Rb3GePSe7 [#2], F_Se by ML-r2SCAN+rVV10 with HSE06 band edges (remark: further charges may be stable) -> trap level E_t − E_v (1-/0) 1.35 eV
cadmium telluride [#186], Hg_Te by ML-HSE06 (remark: further charges may be stable) -> trap level E_t − E_v (1-/0) 1.45 eV